| crystal | symmetry | method | remark | predicted Eg [eV] |
|---|---|---|---|---|
| trigonal BrGe₂Y₃ | P-3m1, #164 | ML-hybrid DFT (HSE06) | - | 0.00 |
| C22H17N | C2 | ML-hybrid DFT (HSE06) | - | 3.54 |
| Cs2CeScSe4 | P2/m | ML-hybrid DFT (HSE06) | - | 2.35 |
| tetragonal Br₂Cl₄Rb₂Rh | I4/mmm, #139 | ML-hybrid DFT (HSE06) | - | 0.23 |
| monoclinic CoCu₇LiO₁₄Ti₂ | P2₁/c, #14 | ML-hybrid DFT (HSE06) | - | 1.21 |
| monoclinic KO₁₂Se₂V₃ | Cm, #8 | ML-GW (G0W0 from r2SCAN) | - | 3.80 |
| hexagonal GeIn₃Sc₃Si₂Te₃ | P-6m2, #187 | ML-hybrid DFT (HSE06) | - | 0.00 |
| hexagonal O₉Si₃TaTl | P-6c2, #188 | ML-hybrid DFT (HSE06) | - | 5.55 |
| monoclinic AsO₃Sb | C2/c, #15 | ML-hybrid DFT (HSE06) | - | 4.26 |
| trigonal CsO₂RbTl₂ | P-3m1, #164 | ML-hybrid DFT (HSE06) | - | 2.07 |
| monoclinic Ga₁₆In₇LaN₂₄ | Pm, #6 | ML-hybrid DFT (HSE06) | - | 2.08 |
| triclinic B₆O₁₈Sr₃TiZr₂ | P-1, #2 | ML-DD-RSH-CAM with spin-orbit coupling | - | 6.96 |
| tetragonal CoGa₄Mg₈Pd₂Rh₃ | I-4m2, #119 | ML-hybrid DFT (HSE06) | - | 0.00 |
| orthorhombic CuErS₂ | Pnma, #62 | ML-evGW0 | 4f levels left out | 2.72 |
| orthorhombic BrCl₄Mn₂ | Fdd2, #43 | ML-hybrid DFT (HSE06) | - | 0.09 |
| tetragonal CaLa₂O₉Ta₂ | I4/mmm, #139 | ML-DD-r2SCANH with spin-orbit coupling | - | 5.05 |
| orthorhombic AsH₃P₂Sr₆ | P2₁2₁2₁, #19 | ML-DD-RSH-CAM with spin-orbit coupling | - | 2.43 |
| rhombohedral B₂InIrS₆ | R-3, #148 | ML-hybrid DFT (HSE06) | - | 2.30 |
| orthorhombic Li₂MgS₄Ti | Pnma, #62 | ML-hybrid DFT (HSE06) | - | 3.01 |
| triclinic F₂GdMo₂NdO₈ | P-1, #2 | ML-hybrid DFT (HSE06) | 4f levels left out | 5.26 |
| BaCu2HfS4 | I222 | ML-hybrid DFT (HSE06) | - | 2.16 |
| hexagonal B₂Bi₂O₇Sr | P6₃/m, #176 | ML-hybrid DFT (HSE06) | - | 4.02 |
| monoclinic K₂RhSe₄Zr | P2/m, #10 | ML-hybrid DFT (HSE06) | - | 0.06 |
| tetragonal Cs₆Pa₃Sb₂Se₁₄Sr₃ | P-4m2, #115 | ML-hybrid DFT (HSE06) | - | 0.15 |
| rhombohedral Bi₂Ge₃Se₆ | R3m, #160 | ML-GW (G0W0 from HSE06) | - | 0.38 |
| C10H8N2O4 | P21 | ML-hybrid DFT (HSE06) | - | 3.42 |
| monoclinic AsO₅V | Cc, #9 | ML-hybrid DFT (HSE06) | - | 3.73 |
| tetragonal InO₁₂Pt₂Sr₆ | I4/mcm, #140 | ML-hybrid DFT (HSE06) | - | 0.00 |
| triclinic C₁₂H₁₅NO₄ | P-1, #2 | ML-hybrid DFT (HSE06) | - | 3.84 |
| monoclinic C₁₁H₁₅N₃O₃ | P2₁, #4 | ML-hybrid DFT (HSE06) | - | 4.35 |
| orthorhombic AlCaO₂ | Pna2₁, #33 | ML-hybrid DFT (HSE06) | - | 1.38 |
| orthorhombic CrCuHfO₄ | Imma, #74 | ML-hybrid DFT (HSE06) | - | 2.85 |